Estimated by a model fitted to DFT

With ML-estimated r2SCAN+rVV10, we obtain for P213 OsSi(110) on P42/mnm Bi2MgO6(110) a work of separation of 5.08 J/m².

Calculations on the RuO<sub>2</sub>(100)/Rb<sub>2</sub>PtS<sub>2</sub>(011) interface with ML-estimated r2SCAN+rVV10 (remark: this method failed a lab check: work of separation) yield a work of separation of 0.66 J/m².

With ML-estimated r2SCAN+rVV10, we obtain for P4/mmm CoPt(001) on Fm-3m Yb(100) a work of separation of 3.51 J/m².

With ML-estimated r2SCAN+rVV10, we obtain for Si-terminated La<sub>2</sub>SiO<sub>5</sub>(010) covered by Sb(0001) (remark: this method failed a lab check: a work of adhesion's change between two substrates) a work of separation of 0.32 J/m².

With ML-estimated r2SCAN+rVV10, we obtain for the YPt<sub>3</sub>(100)/triclinic HfZrO<sub>4</sub>(001) [baddeleyite (001)] interface (remark: this method failed a lab check: work of separation) a work of separation of 1.65 J/m².

Calculations on the ZrNi<sub>3</sub>(0001)/La<sub>2</sub>Si<sub>2</sub>O<sub>7</sub>(001) interface with ML-estimated r2SCAN+rVV10 (remark: this method failed a lab check: work of separation) yield a work of separation of 1.64 J/m².

With ML-estimated r2SCAN+rVV10, we obtain for Cmcm FeAl6(001) on Pm-3n Mo3Si(110) a work of separation of 4.68 J/m².

Calculations on the Ga<sub>2</sub>AsP(100) [zincblende (110)]/Cu<sub>3</sub>VSe<sub>4</sub>(110) interface with ML-estimated r2SCAN+rVV10 yield a work of separation of 0.92 J/m².

Calculations on the SrPd<sub>2</sub>(100)/Sr<sub>2</sub>NBr(0001) interface with ML-estimated r2SCAN+rVV10 (remark: this method failed a lab check: work of separation) yield a work of separation of 0.66 J/m².

With ML-estimated r2SCAN+rVV10, we obtain for the Be(10-10)/Cs<sub>2</sub>TeBr<sub>6</sub>(111) interface (remark: this method failed a lab check: work of separation) a work of separation of 0.59 J/m².

With ML-estimated r2SCAN+rVV10, we obtain for Pbam Y4C5(010) on F-43m BeS(110) (remark: this method failed a lab check: work of separation) a work of separation of 1.36 J/m².

With ML-estimated r2SCAN+rVV10, we obtain for the InSe(0001) (P6<sub>3</sub>/mmc)/MnTe(0001) interface a work of separation of 0.28 J/m².

Calculations on the SrPd<sub>5</sub>(0001)/ErMg(110) interface with ML-estimated r2SCAN+rVV10 yield a work of separation of 4.13 J/m².

With ML-estimated r2SCAN+rVV10, we obtain for the SrBiO<sub>3</sub>(010)/ZnAl<sub>2</sub>O<sub>4</sub>(110) interface a work of separation of 2.6 J/m².

With ML-estimated r2SCAN+rVV10, we obtain for P-6m2 LiPd(10-11) on F-43m GaAs(110) (remark: this method failed a lab check: work of separation) a work of separation of 1.6 J/m².

With ML-estimated r2SCAN+rVV10, we obtain for the YbSi<sub>2</sub>(10-11)/Hf<sub>5</sub>Te<sub>4</sub>(110) interface a work of separation of 1.09 J/m².